Estimates, from a fitted model

For each compound: ML-estimated room-temperature thermal conductivity [W/(cm K)]; ML-estimated modulus of elasticity [gigapascals]; ML-estimated formation enthalpy [eV/atom]; ML-estimated compression modulus [GPa]
AgBiOTe: 0.0061 54 -0.60 67
Zn0.9Mg0.1SnPAs: 0.0322 86 -0.28 65
Ba8Ge3N12Si2: 0.0207 93 -1.0 90
Ba3Hf2S7: 0.0096 84 -2.1 69
Na8S6Ti: 0.0158 41.9 -1.4 31
ZnSnP0.42As1.58: 0.0270 85 -0.26 64
scandium digermanate: 0.072 185 -2.9 160
BLiO8W2: 0.0313 100 -2.3 80